Estimates from a network trained on simulations

Q: What does ML-DFT (r2SCAN) give for LaHf2Ni9 [R-3m]?
A: The plasma energy is 2.53 eV.

Q: What does ML-DFT (r2SCAN) give for amorphous Co58Fe35B7 (remark: a learned potential made the glass)?
A: The gravimetric density is 8.23 g cm⁻³.

Q: What does ML-hybrid DFT (HSE06) give for Ba2Al6S11 [No. 25]?
A: The predicted band gap is 4.00 eV.

Task: estimate the ML-DFT (r2SCAN) result for amorphous SiO2/HfO2 with a mixed-oxide dipole layer (50% Be, 50% Gd) (remark: a learned potential made the glass; this method failed a lab check; the HfO2 is largely crystalline).
Answer: ΔVT -0.230 V